ScH2 on H-terminated diamond(111) / ML-r2SCAN with HSE06 band edges (remark: this method failed a lab check) / electron barrier: 4.59 eV
AlN(0001) with a ScRe2 overlayer / ML-r2SCAN with HSE06 band edges (remark: this method failed a lab check) / electron barrier: 2.85 eV
ZnO(0001) with an YGa overlayer / ML-r2SCAN with HSE06 band edges (remark: this method failed a lab check) / electron barrier: -0.60 eV
4H-SiC(0001) with a Pd2Ge overlayer / ML-r2SCAN with HSE06 band edges (remark: this method failed a lab check) / electron barrier: 1.53 eV
RhPb2 on GaN(10-10) / ML-r2SCAN with HSE06 band edges (remark: this method failed a lab check) / electron barrier: 1.40 eV
Si(111) with a Pd5B2 overlayer, with O segregation / ML-r2SCAN with HSE06 band edges (remark: this method failed a lab check) / electron barrier: 0.60 eV
Si(110) with a Ca5Au2 overlayer / ML-r2SCAN with HSE06 band edges (remark: this method failed a lab check) / electron barrier: 0.52 eV
AlP(110) with an YSe overlayer / ML-r2SCAN with HSE06 band edges (remark: this method failed a lab check) / electron barrier: 0.78 eV
ScNi2Ga on 3C-SiC(001) / ML-r2SCAN with HSE06 band edges (remark: this method failed a lab check) / electron barrier: 0.42 eV
AlGaN2(10-10) with a ZrGe2 overlayer / ML-r2SCAN with HSE06 band edges (remark: this method failed a lab check) / electron barrier: 1.57 eV
CdSe(0001) with a NbSn2 overlayer / ML-r2SCAN with HSE06 band edges (remark: this method failed a lab check) / electron barrier: -0.24 eV
AlGaN2(10-10) with a Sn overlayer / ML-r2SCAN with HSE06 band edges (remark: this method failed a lab check) / electron barrier: 1.76 eV
Nb3Sn on CdSe(0001) / ML-r2SCAN with HSE06 band edges (remark: this method failed a lab check) / electron barrier: -0.32 eV
O-terminated diamond(001) with a SrSi overlayer / ML-r2SCAN with HSE06 band edges (remark: this method failed a lab check) / electron barrier: 3.22 eV
AlGaN2(0001) with a ScB2 overlayer / ML-r2SCAN with HSE06 band edges (remark: this method failed a lab check) / electron barrier: 2.08 eV
Ti2AlC on Si(001), with segregated In / ML-r2SCAN with HSE06 band edges (remark: this method failed a lab check) / electron barrier: 0.36 eV
InGaAs2(110) with a CuAl2 overlayer / ML-r2SCAN with HSE06 band edges (remark: this method failed a lab check) / electron barrier: -0.11 eV
Ge(001) with a K overlayer / ML-r2SCAN with HSE06 band edges (remark: this method failed a lab check) / electron barrier: 0.68 eV
HfW2 on Ge(110) / ML-r2SCAN with HSE06 band edges (remark: this method failed a lab check) / electron barrier: 0.47 eV
Mg2Cu on GaAs(001) / ML-r2SCAN with HSE06 band edges (remark: this method failed a lab check) / electron barrier: 0.46 eV
AlSb(001) with a TiZn2 overlayer / ML-r2SCAN with HSE06 band edges (remark: this method failed a lab check) / electron barrier: 0.97 eV
F-terminated diamond(110) with a TiNi overlayer / ML-r2SCAN with HSE06 band edges (remark: this method failed a lab check) / electron barrier: 0.94 eV
Pt3Te4 on GaN(0001) / ML-r2SCAN with HSE06 band edges (remark: this method failed a lab check) / electron barrier: 0.45 eV
Si(001) with a Co2Si overlayer, with O segregation / ML-r2SCAN with HSE06 band edges (remark: this method failed a lab check) / electron barrier: 0.64 eV
CdZnTe2(001) with a HfW2 overlayer / ML-r2SCAN with HSE06 band edges (remark: this method failed a lab check) / electron barrier: 0.78 eV
ZnO(0001) with a LaZn5 overlayer / ML-r2SCAN with HSE06 band edges (remark: this method failed a lab check) / electron barrier: -0.79 eV
Nb3Ge on AlGaN2(000-1) / ML-r2SCAN with HSE06 band edges (remark: this method failed a lab check) / electron barrier: 1.80 eV
TaCr2 on ZnO(10-10) / ML-r2SCAN with HSE06 band edges (remark: this method failed a lab check) / electron barrier: -0.10 eV
InAlAs2(110) with a Nb3Os overlayer / ML-r2SCAN with HSE06 band edges (remark: this method failed a lab check) / electron barrier: 0.45 eV
MoRh3 on Ge(001) / ML-r2SCAN with HSE06 band edges (remark: this method failed a lab check) / electron barrier: 0.62 eV
3C-SiC(001) with a Mo3Ga overlayer / ML-r2SCAN with HSE06 band edges (remark: this method failed a lab check) / electron barrier: 0.51 eV
TiGa3 on Si(001), with segregated Sb / ML-r2SCAN with HSE06 band edges (remark: this method failed a lab check) / electron barrier: 0.28 eV